Estimates, from a fitted model

# ML-estimated lattice parameter c [ångströms]; ML-estimated melting point [K]
trigonal HgPt2Se1.44S1.56 (P-3m1) | 7.01, 1147
I4/mmm YNi1.92Pd0.08B2C | 11.20, 2003
hexagonal Ag4EuB (P6/mmm) | 6.63, 1132
tetragonal SrAsSe2F (P4/nmm) | 11.98, 948
tetragonal Co0.3Pt1.7 (P4/mmm) | 7.07, 1730
tetragonal Nb4KHO5 (P4/mmm) | 8.03, 1836
rhombohedral SmNaSe2 (R-3m) | 21.90, 1673
P63/mmc DyGePd | 5.29, 1793